Machine-learning estimates, not calculations

{"compound": "zinc-blende ZnSe", "space_group": "F-43m", "system": "As occupying one Zn site immediately neighbouring Ge occupying one Zn site", "method": "ML-estimated HSE06", "remark": "shallow levels aren't counted", "position of the +1/-1 level above the VBM [eV]": 1.79}
{"compound": "SiC", "system": "+4 state of Ti substituting Si and migrating via a Si vacancy, 3C", "method": "surrogate HSE06", "rate-limiting migration barrier [eV]": 5.36}
{"compound": "bixbyite In2O3", "space_group": "Ia-3", "system": "nearest-neighbour configuration of Ge occupying one In site and S on the O sublattice", "method": "ML-HSE06", "remark": "shallow levels aren't counted", "distance of the +7/+5 level below the conduction band [eV]": 2.19}
{"compound": "β-Ga2O3", "system": "complex of a Cl atom occupying an O site and Li at a Ga site", "method": "ML-predicted HSE06", "remark": "shallow levels aren't counted", "transition level above valence band (0/-1) [eV]": 1.33}
{"compound": "2H-WS2", "space_group": "P63/mmc", "system": "one Zn atom in place of a host W atom adjacent to the Zr-on-W substitution", "method": "ML-HSE06", "remark": "shallow levels aren't counted", "ε(-2/-3) referenced to the valence band edge [eV]": 1.25}
{"compound": "α-quartz SiO2", "space_group": "P3221", "system": "nearest-neighbour pair of the Zr_Si substitutional defect and substitutional Se on the O site", "method": "ML-HSE06", "remark": "shallow levels aren't counted", "transition level above valence band (-1/-2) [eV]": 7.27}
{"compound": "rutile SnO2", "space_group": "P42/mnm", "system": "complex of interstitial Cu and an extra, interstitial H atom", "method": "estimated HSE06", "remark": "shallow levels aren't counted", "charge transition level (+3/+2) below the conduction band minimum [eV]": 1.75}
{"compound": "zinc-blende CdTe", "space_group": "F-43m", "system": "substitutional copper on the cadmium sublattice next to silicon on the tellurium site", "method": "ML-HSE06", "binding energy (positive if they attract) (between neutral defects) [eV]": 0.31}
{"compound": "bulk hexagonal BN", "system": "nearest-neighbour pair of one Al atom in place of a host B atom and an interstitial Cu atom", "method": "ML-estimated HSE06", "defect-pair binding energy for Al_B(0) + Cu_i(+2) → Al_B–Cu_i(+2) [eV]": 0.51}
{"compound": "HfO2", "space_group": "Pca21", "system": "Mn migration by the interstitial mechanism, polar orthorhombic, charge +2", "method": "surrogate r2SCAN", "migration energy [eV]": 2.71}
{"compound": "corundum (Al2O3)", "system": "substitutional Lu on the Al site as a nearest neighbour of Ta on the Al sublattice", "method": "estimated HSE06", "complex binding energy, Lu_Al(0) + Ta_Al(+2) → Lu_Al–Ta_Al(+2) [eV]": 0.17}
{"compound": "Hf0.5Zr0.5O2 in hafnia's polar orthorhombic form, with Hf and Zr in alternate (001) planes", "system": "Na_Zr-W_Hf complex", "method": "ML-predicted HSE06", "binding energy (positive if they attract) (between neutral defects) [eV]": 4.84}
{"compound": "GaP", "space_group": "F-43m", "system": "interstitial Zr in charge state +2, zinc-blende", "method": "ML-r2SCAN", "long-range migration barrier [eV]": 1.71}
{"compound": "zinc-blende ZnS", "system": "mobile interstitial Se [+1]", "method": "ML-predicted r2SCAN", "long-range migration barrier [eV]": 0.71}
{"compound": "Mo", "space_group": "Im-3m", "system": "vacancy-mediated In_Mo (V_Mo partner), bcc", "method": "ML-r2SCAN", "energy barrier for diffusion (excluding formation) [eV]": 1.69}
{"compound": "zinc-blende GaAs", "system": "complex of the Se-on-As substitution and Si substituting for As at nearest-neighbour separation", "method": "surrogate HSE06", "E_B (neutral) [eV]": 1.63}
{"compound": "InGaZnO4", "space_group": "P2/m", "system": "substitutional N on the O sublattice next to Si in place of one In atom, an ordered alloy", "method": "surrogate HSE06", "remark": "shallow levels aren't counted", "transition level above valence band (+3/+1) [eV]": 0.98}
{"compound": "molybdenite (MoS2)", "space_group": "P63/mmc", "system": "Be on Mo's site next to interstitial Na", "method": "ML-HSE06", "fixed-charge binding energy (q = -1) [eV]": 1.17}
{"compound": "2H-WSe2", "system": "first-neighbour pair formed by Nb occupying one W site and a single Na atom replacing W", "method": "ML-estimated HSE06", "remark": "shallow levels aren't counted", "thermodynamic charge transition level (0/-1) from the valence band [eV]": 0.43}
{"compound": "SiGe", "system": "Zn(i) in the +1 charge state, ordered zinc-blende", "method": "surrogate r2SCAN", "diffusion barrier [eV]": 0.42}
{"compound": "CuAu-I ordered InGaAs2", "space_group": "P-4m2", "system": "N_As-Cr_i pair, an ordered alloy", "method": "ML-HSE06", "stabilization energy of the pair in N_As(0) + Cr_i(+1) → N_As–Cr_i(+1) [eV]": 0.24}
{"compound": "zinc-blende AlAs", "system": "nearest-neighbour pair of the F_i defect and a vacancy left by a missing As atom", "method": "surrogate HSE06", "binding energy for E_F pinned at the conduction band's bottom [eV]": 0.66}
{"compound": "wurtzite GaN", "system": "Mo on Ga's site next to interstitial Mn", "method": "ML-predicted HSE06", "binding energy (Fermi level at mid-gap) [eV]": 0.23}
{"compound": "CaF2", "space_group": "Fm-3m", "system": "molybdenum substituting for calcium beside a beryllium atom occupying a calcium site", "method": "surrogate HSE06", "defect-pair binding energy for Be_Ca(0) + Mo_Ca(-1) → Be_Ca–Mo_Ca(-1) [eV]": 0.84}